Approximate values from a learned model for real and hypothetical materials (not first-principles results).

According to ML-r2SCAN+U, KSrGaF6 in P312 has a Young's modulus of 36.0 GPa. At the ML-r2SCAN+rVV10 level, C4 Ge1 Si3 in P3m1, trigonal shows a Young's modulus of 457 GPa.